{"formula": "HfMoC2(10-14)", "sg": "R-3m", "xc": "ML-r2SCAN meta-GGA", "surface energy σ [J/m2]": 1.5}
{"formula": "SrVSF5(001)", "sg": "P-1", "xc": "ML-r2SCAN meta-GGA", "surface energy σ [J/m2]": 0.2}
{"formula": "Ba2MgV3O11(110)", "sg": "Pn-3", "xc": "ML-r2SCAN meta-GGA", "surface energy σ [J/m2]": 0.5}
{"formula": "Hf3Ta(10-12)", "sg": "P-6m2", "xc": "ML-r2SCAN meta-GGA", "surface energy σ [J/m2]": 2.0}
{"formula": "ordered NaSn0.75Ge0.25P(11-2)", "sg": "Cc", "xc": "ML-r²SCAN+rVV10", "surface energy σ [J/m2]": 0.6}
{"formula": "PtGe(201)", "sg": "C2/m", "xc": "ML-r2SCAN meta-GGA", "surface energy σ [J/m2]": 1.0}
{"formula": "TaBr2Cl2(112)", "sg": "Immm", "xc": "ML-r²SCAN+rVV10", "surface energy σ [J/m2]": 0.2}
{"formula": "MnFeIr2(118)", "sg": "I-4m2", "xc": "ML-r2SCAN meta-GGA", "surface energy σ [J/m2]": 2.5}
{"formula": "La4Ge2C(011)", "sg": "Cmce", "xc": "ML-r2SCAN meta-GGA", "surface energy σ [J/m2]": 0.8}
{"formula": "ErTaSi4(110)", "sg": "Pbam", "xc": "ML-r2SCAN meta-GGA", "surface energy σ [J/m2]": 1.5}
{"formula": "Ba2RhAg(10-10)", "sg": "P63/mmc", "xc": "ML-r2SCAN meta-GGA", "surface energy σ [J/m2]": 0.4}
{"formula": "Ga23Sn2As11C12(11-20)", "sg": "P3m1", "xc": "ML-r2SCAN meta-GGA", "surface energy σ [J/m2]": 1.1}